ML estimates for materials that may not exist (not simulated directly):

[ML-r2SCAN meta-GGA] orthorhombic MgSe2O5 [No. 60] (remark: without LO-TO splitting): highest zone-center phonon = 913 cm⁻¹
[ML-r2SCAN+rVV10] Gd2NCl2 [C2/m] (remark: without LO-TO splitting): highest zone-center phonon = 528 cm⁻¹
[ML-r2SCAN meta-GGA] cubic FeSi7H6 [No. 215] (remark: without LO-TO splitting): highest zone-center phonon = 1632 cm⁻¹
[ML-r2SCAN meta-GGA] LiAgSe [P4/mmm] (remark: without LO-TO splitting): highest zone-center phonon = 325 cm⁻¹
[ML-r2SCAN+rVV10] orthorhombic Rb2TeS2 [No. 36] (remark: without LO-TO splitting): highest zone-center phonon = 332 cm⁻¹
[ML-HSE06 hybrid DFT] SrAlGeO3(BO3) [R-3] (remark: without LO-TO splitting): highest zone-center phonon = 1181 cm⁻¹
[ML-r2SCAN meta-GGA] orthorhombic MgZnSiO4 [No. 24] (remark: without LO-TO splitting): highest zone-center phonon = 924 cm⁻¹
[ML-r2SCAN meta-GGA] monoclinic Na4SrMgZr2S8 [No. 10] (remark: without LO-TO splitting): highest zone-center phonon = 340 cm⁻¹